Approximate values: calculated results with some random noise added.

Result for Zr on La's site next to interstitial O in hexagonal La2O3 (P-3m1), approximate DFT-r2SCAN level, metastable transition level above valence band (-1/-2): about 4.06 eV.
Next is cubic InAs (110) deposited on rhombohedral LaAlO3 (11-20), where approximate r²SCAN+rVV10 with HSE06 band edges puts the conduction offset (film less substrate) at -1.72 eV.
[approximate HSE06 (Ansatz, unrelaxed)] The shift of the electron barrier for B for Ge in plane 4 (site 3, with 3 Ge and 1 Si as neighbours) at a contact of amorphous Ti0.50(Si,Ge)0.50 on Si0.5Ge0.5, sample 3 is about 0.7 eV.
We report the approximate DFT-r2SCAN migration barrier (along [0 1 0]) for F migration by the interstitial mechanism in Ga2O3 (C2/m, β-phase, charge -1) as about 0.81 eV.
According to approximate DFT-HSE06, the top of the highest hop in which the guest moves for diffusion of the Be_B-V_B complex in zinc-blende boron nitride (net charge -4) (remark: The guest and the vacancy have formal charges of one sign, so they may repel, and be kept together only by the definition) equals about 2.35 eV.
What does approximate DFT-HSE06 give for the binding energy (positive if they attract) (C_O(0) + Mg_Hf(-2) → C_O–Mg_Hf(-2)) of C on O's site next to Mg on Hf's site in HfO2 (Pca21) (remark: C_O–Mg_Hf(-2) has rearranged away from the named sites; the host may rearrange around C_O–Mg_Hf(-2))? -0.02 eV.
For monolayer WSeTe stacked on monolayer MoSSe (remark: this method failed a lab check: barrier for holes), the hole barrier from the lower sheet into the upper at the approximate r²SCAN+rVV10 with HSE06 band edges level of theory is about -0.8 eV.
At the approximate PBE0 level, the binding energy (positive if they attract) (C_O(-1) + Cu_i(+1) → C_O–Cu_i(0)) for the C_O–Cu_i pair in monoclinic hafnium dioxide (remark: a level of C_O–Cu_i may be missing) is 1.68 eV.
As for cobalt interstitial migration in rhombohedral lanthanum aluminum oxide (singly positive) (remark: At the highest saddle the closed shell isn't the lowest electronic state; If the spin changes on the way, to 2 unpaired electrons, the barrier in r2SCAN could be as low as 1.99 eV; If the spin changes on the way, to 2 unpaired electrons, the barrier in HSE06 could be as low as 1.74 eV), the migration barrier (along [1 2 -1]) with approximate DFT-HSE06 comes out at 2.4 eV.
Approximate HSE06 + SOC puts the shift of the electron barrier for substitutional S on Si site 3 (4 Si neighbours) in plane 3 of the a-Ti0.50(Si,Ge)0.50/Si0.5Ge0.5 interface (wide sample 6) at -0.5 eV.
This section concerns the Y_Hf–H_i pair in hafnon (hafnium orthosilicate), whose binding energy (positive if they attract) (Fermi level at the conduction band's bottom) in approximate DFT-HSE06 is -0.37 eV.
The approximate DFT-r2SCAN result for the segregation energy at the deepest site of the Rh host with Zn solute at T = 450 K is about -0.23 eV.
For the Ca_Hf–Sr_Hf pair in monoclinic hafnium dioxide (remark: the host may rearrange around Ca_Hf–Sr_Hf(-1); the host may rearrange around Ca_Hf–Sr_Hf(-2)), approximate DFT-r2SCAN gives the transition level above valence band (-1/-2) as about 0.69 eV.
[approximate DFT-r2SCAN] The upper bound on the migration barrier (in all three dimensions) for Hf migration by the vacancy mechanism in GeO2 (P42/mnm, rutile, on Ge's site, paired with a vacancy of Ge, charge -4) is 3.7 eV.
The entry for the La_Sr–Na_Sr pair in tetragonal strontium titanium oxide (remark: sensitive to the host's soft mode; the perfect host can distort, which the reference lacks) records the approximate DFT-HSE06 binding energy (positive if they attract) (between neutral defects) as about 2.22 eV.
